Within ML-r2SCAN, cubic W31Zn [#225] is found to have a shear modulus of 154 GPa.

Within ML-r2SCAN+U, cubic K2LaPuO6 [#225] is found to have a formation energy of -2.7 eV per atom.

single-layer SnSe in contact with Pd (110) was studied in ML-r2SCAN+rVV10 with HSE06 band edges (remark: this method failed a lab check), where its electron barrier equals 0.7 eV.

Within ML-r2SCAN+U, the (Sr_Hf + Hf_Sr) defect complex in cubic CaSr3Hf4O12 [#204] (charge: 0) is found to have an energy to exchange two nearby atoms of 3.3 eV.

Within ML-r2SCAN+rVV10, amorphous Ir78Ga19Ca3 oxide (remark: a learned potential made the glass) is found to have a density of 7.8 g/cm³.

Within ML-r2SCAN+rVV10, amorphous Ta2O5-TiO2-Nb2O5 (molar ratio 58.2:36.1:5.7) (remark: a learned potential made the glass) is found to have a formation energy of -3.1 eV/atom.

The (112) surface of GdRu2SiC [Cmcm] was studied in ML-r2SCAN, where its adsorption energy of CO by r2SCAN equals -2.5 eV.

orthorhombic ZnBeS2 [#33] was studied in ML-r2SCAN, where its bulk modulus equals 87 GPa.

Within ML-r2SCAN on a learned potential's paths, O migration by the vacancy mechanism in GdAcO3 [Pnma] (charge: -2, path: the easiest) is found to have a migration barrier of 0.4 eV.

Within ML-r2SCAN, amorphous SiO2-SnO2-In2O3 (molar ratio 44.9:42.7:12.4) (remark: a learned potential made the glass) is found to have a static dielectric constant of 10.

monoclinic ZrMo2O7 [#14] was studied in ML-r2SCAN+rVV10, where its predicted band gap equals 0.0 eV.

Ga14Sn3Bi6P6Se15 [C2/c] was studied in ML-r2SCAN+rVV10, where its mean lattice thermal conductivity with one isotope of each element at 300 K by the Boltzmann equation in r2SCAN equals 2.6 W/(m K).

Within ML-r2SCAN, a (0001) slab of hexagonal Ba5PdSn3 [#193] is found to have a surface energy of 0.4 J/m².

Within ML-r2SCAN, the (W_Nb + Nb_W) defect complex in tetragonal NbWSi4 [#123] (charge: 0) is found to have an energy to exchange two nearby atoms of 0.1 eV.

rhombohedral rubidium bromate [#160] was studied in ML-r2SCAN, where its electron effective mass equals 0.8 electron masses.

Within ML-r2SCAN+rVV10, K5InSe4 [P21/m] is found to have a predicted band gap of 2.2 eV.